# Values estimated by a neural network for real and hypothetical materials (not simulated directly)

We ran ML-r²SCAN+D3 on amorphous Ge9Ga5Te86 (remark: a learned potential made the glass) and found that its form. energy is 0.05 eV atom⁻¹. When amorphous gallium-arsenic-selenium-sulfur (5 at.% Ga, 13 at.% As, 56 at.% Se and 26 at.% S) is calculated with ML-r²SCAN+D3 (remark: a learned potential made the glass), the form. energy is -0.02 eV atom⁻¹. We ran ML-r²SCAN+D3 on amorphous antimony-selenium (19 at.% Sb and 81 at.% Se) (remark: a learned potential made the glass) and found that its form. energy is -0.01 eV atom⁻¹. We ran ML-r2SCAN on amorphous Si20La16.5Y1.9O49.2N12.3 (remark: a learned potential made the glass) and found that its form. energy is -2.95 eV atom⁻¹. We ran ML-r²SCAN+D3 on amorphous germanium-arsenic-tellurium (35 at.% Ge, 4 at.% As and 61 at.% Te) (remark: a learned potential made the glass) and found that its form. energy is 0.06 eV atom⁻¹. When amorphous tin-gallium-germanium-tellurium (28 at.% Sn, 9 at.% Ga, 31 at.% Ge and 32 at.% Te) is calculated with ML-r²SCAN+D3 (remark: a learned potential made the glass), the form. energy is -0.04 eV atom⁻¹. When amorphous Si18Ti8.7La8O65.3 is calculated with ML-r2SCAN (remark: a learned potential made the glass), the form. energy is -3.16 eV atom⁻¹. We ran ML-r2SCAN on amorphous Si63Mg37 oxynitride with 12% N (remark: a learned potential made the glass) and found that its form. energy is -2.66 eV atom⁻¹. We ran ML-r2SCAN on amorphous Ga62Ta20Zr18 oxynitride with 25% N (remark: a learned potential made the glass) and found that its form. energy is -2.14 eV atom⁻¹. We ran ML-r2SCAN on amorphous Y15.2Al12.9Si7.6Ti2.3O62 (remark: a learned potential made the glass) and found that its form. energy is -3.38 eV atom⁻¹. We ran ML-r²SCAN+D3 on amorphous Sn2S3 (remark: a learned potential made the glass) and found that its form. energy is -0.32 eV atom⁻¹. When amorphous gallium-antimony-tellurium-selenium (7 at.% Ga, 4 at.% Sb, 40 at.% Te and 49 at.% Se) is calculated with ML-r²SCAN+D3 (remark: a learned potential made the glass), the form. energy is -0.03 eV atom⁻¹. We ran ML-r²SCAN+D3 on amorphous Ge42As16Se42 (remark: a learned potential made the glass) and found that its form. energy is -0.07 eV atom⁻¹. When amorphous Ge29As19Se49S3 is calculated with ML-r²SCAN+D3 (remark: a learned potential made the glass), the form. energy is -0.11 eV atom⁻¹. We ran ML-r2SCAN on amorphous Ge26.7Y8O65.3 (remark: a learned potential made the glass) and found that its form. energy is -2.42 eV atom⁻¹. We ran ML-r2SCAN on amorphous Mg15.2Y9.5Si9.5Sc7O58.8 (remark: a learned potential made the glass) and found that its form. energy is -3.27 eV atom⁻¹. When amorphous As44Ta41La15 oxynitride with 34% N is calculated with ML-r2SCAN (remark: a learned potential made the glass), the form. energy is -2.02 eV atom⁻¹. We ran ML-r²SCAN+D3 on amorphous germanium-silicon-antimony-tellurium-sulfur (30 at.% Ge, 10 at.% Si, 8 at.% Sb, 30 at.% Te and 22 at.% S) (remark: a learned potential made the glass) and found that its form. energy is -0.09 eV atom⁻¹. We ran ML-r2SCAN on amorphous Si65Sc35 oxide (remark: a learned potential made the glass) and found that its form. energy is -3.14 eV atom⁻¹. When amorphous Sc50Si32Al18 oxide is calculated with ML-r2SCAN (remark: a learned potential made the glass), the form. energy is -3.32 eV atom⁻¹. We ran ML-r2SCAN on amorphous Al52Ta27Si21 oxide (remark: a learned potential made the glass) and found that its form. energy is -3.02 eV atom⁻¹. When amorphous Al19.9Si12.1Mg7O61 is calculated with ML-r2SCAN (remark: a learned potential made the glass), the form. energy is -3.02 eV atom⁻¹. When amorphous Si22.4La13.1O64.5 is calculated with ML-r2SCAN (remark: a learned potential made the glass), the form. energy is -3.24 eV atom⁻¹. We ran ML-r²SCAN+D3 on amorphous phosphorus-tellurium (17 at.% P and 83 at.% Te) (remark: a learned potential made the glass) and found that its form. energy is 0.12 eV atom⁻¹. We ran ML-r²SCAN+D3 on amorphous gallium-tellurium-sulfur (34 at.% Ga, 31 at.% Te and 35 at.% S) (remark: a learned potential made the glass) and found that its form. energy is -0.43 eV atom⁻¹. We ran ML-r2SCAN on amorphous Si23.2Sr12.4Ti1.9O62.5 (remark: a learned potential made the glass) and found that its form. energy is -3.08 eV atom⁻¹. We ran ML-r2SCAN on amorphous Si24Sr19.6O33.8N22.5 (remark: a learned potential made the glass) and found that its form. energy is -2.35 eV atom⁻¹. We ran ML-r2SCAN on amorphous La17.8Si10.6Al9.5O62.1 (remark: a learned potential made the glass) and found that its form. energy is -3.40 eV atom⁻¹. We ran ML-r²SCAN+D3 on amorphous germanium-arsenic-tellurium-sulfur (7 at.% Ge, 8 at.% As, 17 at.% Te and 68 at.% S) (remark: a learned potential made the glass) and found that its form. energy is 0.00 eV atom⁻¹. When amorphous gallium-germanium-selenium-sulfur (10 at.% Ga, 26 at.% Ge, 27 at.% Se and 37 at.% S) is calculated with ML-r²SCAN+D3 (remark: a learned potential made the glass), the form. energy is -0.32 eV atom⁻¹. We ran ML-r2SCAN on amorphous Al19.9Ta10Ga3.6Ti2.1O64.4 (remark: a learned potential made the glass) and found that its form. energy is -2.99 eV atom⁻¹. When amorphous Ta46Si43Y11 oxynitride with 6% N is calculated with ML-r2SCAN (remark: a learned potential made the glass), the form. energy is -2.89 eV atom⁻¹.